Crystal  Space group  Case  Functional  Remark  Result
NiSc2O4  Pnma  -  ML-DFT-r2SCAN  -  hole effective mass 4.3 m₀
(011) scandium tellurate surface  P2_1/c, #14  -  ML-DFT-r2SCAN  -  IP 7.08 eV
SrB2S4  P2_1/c, #14  Li_Sr center  ML-DD-RSH-CAM  further charges may be stable  acceptor ionization energy (0/-1) 0.60 eV
Mg2HgCdS4  Pc  Hg on Mg's site, in the growth that favours it most  ML-r²SCAN+rVV10 with HSE06 band edges  further charges may be stable  E_form (EF at midgap) 0.06 eV
(100) ScAgSrTe3 surface  P2_1/m, #11  from the bulk band edges  ML-DFT-HSE06  -  IP 4.70 eV
BP(001)/ZrIr2 interface  -  -  ML-DFT-r2SCAN  -  areal energy density of the interface 1.26 J m-2
Ba2Sr2Ga18Ge3W  P3m1  -  ML-DFT-r2SCAN  -  formation energy -0.28 eV atom⁻¹
SiSb2S2O7  P21  (13-1) surface, from the bulk band edges  ML-DFT-HSE06  -  IP 6.97 eV
Zn(N3)2  P21/c  Li on Zn's site  an ML model of the study of a defect (r²SCAN+rVV10, against HSE06's band edges)  further charges may be stable  defect formation energy for a midgap Fermi level, minimized over the allowed atomic chemical potentials 0.04 eV
Ta3RuSn2N  Fd-3m  -  ML-DFT-PBEsol  -  K0 216 GPa
Ac2MgIn  Fm-3m  -  ML-DFT-PBEsol  -  K0 38.4 GPa
Pd4RuZr5  P4/mmm, #123  -  ML-DFT-r2SCAN  -  estimated electronic band gap 0.00 eV
IrYb6Ge2  I4/mcm, #140  -  ML-DFT-r2SCAN  -  formation energy -0.69 eV atom⁻¹
AlGaAs2(110)/MgAg interface  -  -  ML-DFT-r2SCAN  -  areal energy density of the interface 0.48 J m-2
Li2F5  C2/m, #12  -  ML-DFT-HSE06  -  estimated electronic band gap 3.47 eV
SnRh2Y  Fm-3m, #225  -  ML-DFT-r2SCAN  -  estimated electronic band gap 0.00 eV
melt-quenched amorphous Mg40Si31B29  -  -  ML-DFT-r2SCAN  a learned potential made the glass; the modulus is about 15% above a fully relaxed glass's  modulus of elasticity 82 GPa
PdAl6Si2  C2/m  (100) surface  ML-r²SCAN+rVV10  -  surface formation energy 1.06 J m-2
a-SiO2/a-HfO2 (oxide layer: 75% Sr + 25% Zr)  -  -  ML-DFT-r2SCAN  a learned potential made the glass; this method failed a lab check; the HfO2 is largely crystalline  Vt shift -0.946 V
double perovskite NbGdSr2O6  -  -  ML-DFT-r2SCAN  -  shear modulus G 72 GPa
(10-11) ordered LaPtSb0.5P0.5 surface  P3m1, #156  -  ML-RPBE  -  hydrogen adsorption energy calculated with the RPBE functional -0.42 eV
melt-quenched amorphous MgO-Ga2O3-La2O3 (molar ratio 60.1:25.9:14)  -  -  ML-DFT-r2SCAN  a learned potential made the glass  ΔEf -2.76 eV atom⁻¹
GaAs–amorphous Y0.7B0.3O1.5 interface  -  -  ML-r²SCAN with hybrid band edges  a learned potential made the glass; this method failed a lab check  conduction-edge offset (barrier for electrons) 2.33 eV
MnZr3S8  R-3m  S vacancy  ML-r²SCAN+rVV10 with HSE06 band edges  further charges may be stable  trap level Et − Ev (+1/0) 0.85 eV
copper indium oxide  R-3m, #166  Cu vacancy (V_Cu) diffusion, ion charge: 1, path: the easiest  ML-HSE06 on a learned potential's paths  -  migration energy barrier 1.01 eV
(10-10) Ca12In13Si2Sn4C9 surface  P6_3mc, #186  -  ML-DFT-r2SCAN  -  surface formation energy 0.79 J m-2
amorphous SiO2/HfO2 with an oxide layer of 75% B and 25% Tm  -  -  ML-DFT-r2SCAN  a learned potential made the glass; this method failed a lab check; the HfO2 is largely crystalline  Vt shift -0.189 V
AlAs(001)/Pd3P interface  -  -  ML-DFT-r2SCAN  -  areal energy density of the interface 0.53 J m-2
C5H9NS2  P-1, #2  -  ML-r²SCAN+rVV10  without LO-TO splitting  top zone-centre optical mode 3274 1/cm
(10-10) Ga5Ir6B2 surface  P-62m, #189  -  ML-DFT-r2SCAN  -  E_vac − EF 4.75 eV
(211) Cu3Tb3Sb4 surface  I-43d, #220  from the bulk band edges  ML-r²SCAN+rVV10  4f levels left out  IP 4.46 eV
NbCrN on GaN(10-10)  -  -  ML-DFT-r2SCAN  -  areal energy density of the interface 0.49 J m-2